Neural-network predictions for real and hypothetical materials (not first-principles results).

compound & space group & method & volume [Å³ per atom] \\
\hline
Ni₃Pd₃Sn & R3̄ & ML-r2SCAN meta-GGA & 13.9 \\
Y₄Ge₃ & I4̄3d & ML-r2SCAN+rVV10 & 24.5 \\